Surrogate-model predictions for known or invented materials (not calculations)

1. CaMg8Zn3Te12 (P-1), Zn on Mg's site: ML-r2SCAN with HSE06 band edges (remark: further charges may be stable) (0/1-) CTL above the VBM 2.78 eV
2. scheelite calcium tungstate, N$_{\mathrm{O}}$ defect: ML-r2SCAN with HSE06 band edges (remark: further charges may be stable) (0/1-) CTL above the VBM 2.29 eV
3. calcium selenide (CaSe) (Fm$\bar{3}$m), Li$_{\mathrm{Ca}}$ defect: ML-DFT-HSE06 (remark: further charges may be stable) (0/1-) CTL above the VBM 0.19 eV
4. BeZnSi$_{2}$P$_{4}$ (I$\bar{4}$), Ge$_{\mathrm{P}}$ defect: ML-DD-RSH-CAM (remark: further charges may be stable) (0/1-) CTL above the VBM 0.83 eV
5. SrBi$_{2}$Se$_{4}$ (Fddd), Bi$_{\mathrm{Sr}}$ defect: ML-DD-RSH-CAM (remark: further charges may be stable) (0/1-) CTL above the VBM 1.36 eV
6. cesium hexafluoroarsenate (CsAsF$_{6}$) (R$\bar{3}$m), O$_{\mathrm{F}}$ defect: ML-r2SCAN with HSE06 band edges (remark: further charges may be stable) (0/1-) CTL above the VBM 4.85 eV
7. orthorhombic scandium molybdate, H$_{\mathrm{i}}$ defect: ML-DD-RSH-CAM (remark: further charges may be stable) (0/1-) CTL above the VBM 6.60 eV
8. Rb$_{3}$SnS$_{3}$ (C2/m), V$_{\mathrm{Sn}}$ defect: ML-r2SCAN with HSE06 band edges (remark: further charges may be stable) (0/1-) CTL above the VBM 1.85 eV
9. CaGa2Te4 (Fddd), Te on Ga's site: ML-r2SCAN with HSE06 band edges (remark: further charges may be stable) (0/1-) CTL above the VBM 0.94 eV
10. Cu2Th3S7 (P21/c), P on S's site: ML-r2SCAN with HSE06 band edges (remark: further charges may be stable) (0/1-) CTL above the VBM 0.41 eV
11. BaCu$_{2}$GeSe$_{4}$ (P3$_{1}$21), K$_{\mathrm{Ba}}$ defect: ML-DFT-HSE06 (remark: further charges may be stable) (0/1-) CTL above the VBM 0.04 eV
12. YOF (P21/c), N on O's site: ML-r2SCAN with HSE06 band edges (remark: further charges may be stable) (0/1-) CTL above the VBM 2.53 eV
13. Zn$_{3}$SiSb$_{4}$P$_{2}$ (P2$_{1}$), V$_{\mathrm{P}}$ defect: ML-DD-RSH-CAM (remark: further charges may be stable) (0/1-) CTL above the VBM 0.53 eV
14. AgBiSeS (P2$_{1}$2$_{1}$2$_{1}$), Mg$_{\mathrm{Bi}}$ defect: ML-r2SCAN with HSE06 band edges (remark: further charges may be stable) (0/1-) CTL above the VBM 0.04 eV
15. HgIn4As4Se (R3m), Li on Hg's site: ML-DFT-HSE06 (remark: further charges may be stable) (0/1-) CTL above the VBM 0.01 eV
16. Sr$_{5}$Nd$_{6}$O$_{14}$ (P2$_{1}$/c), Nd$_{\mathrm{Sr}}$ defect: ML-r2SCAN with HSE06 band edges (remark: further charges may be stable; 4f levels left out) (0/1-) CTL above the VBM 4.67 eV
17. BaMn$_{3}$S$_{4}$ (Pma2), Ba$_{\mathrm{i}}$ defect: ML-r2SCAN with HSE06 band edges (remark: further charges may be stable) (0/1-) CTL above the VBM 2.77 eV
18. AgTaS$_{3}$ (Cc), V$_{\mathrm{S}}$ defect: ML-DD-RSH-CAM (remark: further charges may be stable) (0/1-) CTL above the VBM 1.21 eV
19. AgAlTeSe (I2$_{1}$2$_{1}$2$_{1}$), Ru$_{\mathrm{Te}}$ defect: ML-DFT-HSE06 (remark: further charges may be stable) (0/1-) CTL above the VBM 0.93 eV
20. Na2PdH6 (Fm-3m), interstitial Pd: ML-r2SCAN with HSE06 band edges (remark: further charges may be stable) (0/1-) CTL above the VBM 3.72 eV
21. hafnium silicate (HfSiO$_{4}$) (I4$_{1}$/amd), Al$_{\mathrm{Si}}$ defect: ML-DFT-r2SCAN (remark: further charges may be stable) (0/1-) CTL above the VBM 0.96 eV
22. K$_{2}$Mn$_{3}$S$_{4}$ (P2/c), C$_{\mathrm{K}}$ defect: ML-r2SCAN+rVV10 with HSE06 band edges (remark: further charges may be stable) (0/1-) CTL above the VBM 1.78 eV
23. BaMg$_{3}$(CO$_{3}$)$_{4}$ (R32), Cl$_{\mathrm{O}}$ defect: ML-r2SCAN with HSE06 band edges (remark: further charges may be stable) (0/1-) CTL above the VBM 4.23 eV
24. zinc-blende magnesium sulfide, Li$_{\mathrm{Mg}}$ defect: ML-r2SCAN with HSE06 band edges (remark: further charges may be stable) (0/1-) CTL above the VBM 1.43 eV
25. hexagonal β-copper(I) thiocyanate, Te$_{\mathrm{S}}$ defect: ML-r2SCAN with HSE06 band edges (remark: further charges may be stable) (0/1-) CTL above the VBM 2.37 eV
26. Sc$_{3}$BSe$_{6}$ (P6$_{3}$/m), V$_{\mathrm{Sc}}$ defect: ML-DD-RSH-CAM (remark: further charges may be stable) (0/1-) CTL above the VBM 0.62 eV
27. BiBO3 (R-3c), As on O's site: ML-r2SCAN with HSE06 band edges (remark: further charges may be stable) (0/1-) CTL above the VBM 1.83 eV
28. aluminum tantalate (AlTaO$_{4}$) (P2/c), Al$_{\mathrm{i}}$ defect: ML-r2SCAN with HSE06 band edges (remark: further charges may be stable) (0/1-) CTL above the VBM 4.99 eV
29. Ba2LaSbO6 (R-3), N on O's site: ML-DFT-HSE06 (remark: further charges may be stable) (0/1-) CTL above the VBM 2.24 eV
30. LuCuOS (P4/nmm), Nb$_{\mathrm{Lu}}$ defect: ML-r2SCAN with HSE06 band edges (remark: further charges may be stable) (0/1-) CTL above the VBM 2.20 eV
31. RbTbZnSe$_{3}$ (Cmcm), V$_{\mathrm{Rb}}$ defect: ML-r2SCAN+rVV10 with HSE06 band edges (remark: further charges may be stable; 4f levels left out) (0/1-) CTL above the VBM 0.21 eV
32. Sr7Zr(BO3)6 (R-3), Rh on Zr's site: ML-r2SCAN with HSE06 band edges (remark: further charges may be stable) (0/1-) CTL above the VBM 1.85 eV